| Compound | Symmetry | Case | Functional | Remark | Result |
|---|---|---|---|---|---|
| CaAl2O(BO3)2 | R32 | B on Al's site, in the growth that favours it most | ML-r2SCAN with HSE06 band edges | further charges may be stable | energy of defect formation with the Fermi level at the gap centre 0.99 eV |
| RbNa2MnS4 | Ama2 | point defect Vac_S, under the most favorable growth conditions for the defect | ML-r2SCAN with HSE06 band edges | further charges may be stable | energy of defect formation with the Fermi level at the gap centre 0.78 eV |
| chalcopyrite LiAlTe2 | - | point defect Pt_Te, under the most favorable growth conditions for the defect | ML-r2SCAN+rVV10 with HSE06 band edges | further charges may be stable | energy of defect formation with the Fermi level at the gap centre 2.55 eV |
| Sb2AsS2 | C2/m | interstitial H | an ML model of the study of a defect (r2SCAN+rVV10, against HSE06's band edges) | further charges may be stable | E_form (mid-gap Fermi level, growth conditions favoring the defect) 1.27 eV |
| minium (Pb3O4) | - | point defect I_i | an ML model of the study of a defect (r2SCAN, against HSE06's band edges) | further charges may be stable | E_form (mid-gap Fermi level, growth conditions favoring the defect) 2.97 eV |
| CdBeS2 | Pna21 | Cl on S's site, in the growth that favours it most | ML-r2SCAN with HSE06 band edges | further charges may be stable | energy of defect formation with the Fermi level at the gap centre 0.39 eV |
| K2Hg3Ge2S8 | C2 | point defect H_i, under the most favorable growth conditions for the defect | ML-r2SCAN with HSE06 band edges | further charges may be stable | energy of defect formation with the Fermi level at the gap centre 0.92 eV |
| BiNbO4 | Cc | point defect Zr_Nb | an ML model of the study of a defect (r2SCAN, against HSE06's band edges) | further charges may be stable | E_form (mid-gap Fermi level, growth conditions favoring the defect) -0.30 eV |